Task: estimate the ML-r²SCAN+rVV10 result for bilayer TaAs2I2 (remark: this method failed a lab check).
Answer: work of separation 0.254 J/m²

Task: estimate the ML-r2SCAN result for a Ga$_{4}$TiO$_{8}$(0001) slab in R-3m.
Answer: ionization energy 8.23 eV

Task: estimate the ML-HSE06 result for CaCd$_{2}$SeS$_{2}$O$_{12}$ in Pma2.
Answer: predicted band gap 5.33 eV

Q: What does ML-r²SCAN+rVV10 give for Zn(0001) on BeO(10−10) (wurtzite structure) (remark: this method failed a lab check)?
A: The work of separation is 0.42 J/m².

Q: What does ML-r2SCAN give for In$_{3}$GaSeS$_{3}$ in Pm?
A: The static dielectric constant is 13.0.

Q: What does ML-r²SCAN+U give for Mg4VO5 in P-3m1?
A: The formation energy is -2.86 eV/atom.

Task: estimate the ML-r²SCAN with HSE06 band edges result for C on O's site in Bi2P4O13 in C2/c (remark: further charges may be stable).
Answer: transition level above valence band (+1/0) 2.60 eV

Task: estimate the ML-r2SCAN result for CaYGa$_{4}$ in I-4m2.
Answer: plasma frequency 4.15 eV

Task: estimate the ML-r2SCAN result for Th$_{3}$Au$_{4}$Nb$_{4}$ in Immm.
Answer: phonon-limited resistivity at 300 K 74 μΩ cm

Task: estimate the ML-r2SCAN result for WCoRuIr in Pmmm.
Answer: formation energy -0.10 eV/atom

Task: estimate the ML-r2SCAN result for Ag$_{3}$Pt on top of Al$_{2}$O$_{3}$ (remark: a learned potential made the glass; this method failed a lab check).
Answer: effective work function 4.34 eV

Q: What does ML-r2SCAN give for the (110) surface of KNaGdTaO5 in P4/nmm (from the bulk band edges)?
A: The ionization energy is 4.54 eV.

Q: What does ML-r2SCAN give for a Sr$_{21}$Zn$_{2}$Si$_{4}$SnN$_{22}$(10-1) slab in P-1?
A: The adsorption energy of S by r2SCAN is -2.24 eV.

Q: What does ML-r2SCAN give for In$_{4}$As$_{3}$Se in I-42m?
A: The phonon-limited resistivity at 300 K is 49 μΩ cm.

Q: What does ML-r2SCAN give for crystalline VN on top of Al$_{2}$O$_{3}$, with 7 interfacial O atoms per nm² (remark: a learned potential made the glass)?
A: The unrelaxed work of separation is 2.91 J/m².

Q: What does ML-r2SCAN give for Ti$_{3}$Co$_{9}$Ge$_{6}$Pt$_{2}$ in P4$_{2}$nm?
A: The formation energy is -0.34 eV/atom.

Task: estimate the ML-r2SCAN result for largely disordered Be$_{3}$Ni on top of ZrO$_{2}$, with 2 interfacial O atoms per nm² (remark: a learned potential made the glass).
Answer: unrelaxed work of separation 3.91 J/m²

Q: What does ML-r2SCAN give for ZnAgBiF$_{6}$ in P4$_{2}$nm?
A: The mean electron effective mass is 1.78 m_e.

Q: What does ML-r2SCAN give for a Nb$_{6}$RhY(201) slab in Pm-3?
A: The work function is 3.73 eV.

Task: estimate the ML-r2SCAN result for Ba$_{6}$Ge$_{3}$Ru$_{6}$S$_{16}$O$_{8}$ in R-3m.
Answer: static dielectric constant 14.4

Task: estimate the ML model of the study of a defect (r²SCAN, against HSE06's band edges) result for interstitial H in Na2Ag2HgZnTe4 in Pm (remark: further charges may be stable).
Answer: defect's formation energy in mid-gap, under the growth that favours it 1.53 eV

Q: What does ML-r2SCAN give for amorphous Fe49B33Ni18 (remark: a learned potential made the glass; the modulus is about 15% above a fully relaxed glass's)?
A: The Young's modulus is 195 GPa.

Task: estimate the ML-HSE06 result for C$_{11}$H$_{10}$CdN$_{2}$O$_{5}$ in P-1.
Answer: predicted band gap 4.19 eV

Q: What does ML-HSE06+SOC give for the junction between Ga$_{0.5625}$In$_{0.4375}$P and In$_{0.625}$Ga$_{0.375}$As$_{0.75}$Sb$_{0.25}$ on a (001) GaAs substrate (remark: this method failed a lab check)?
A: The electron barrier from the first layer into the second is -0.58 eV.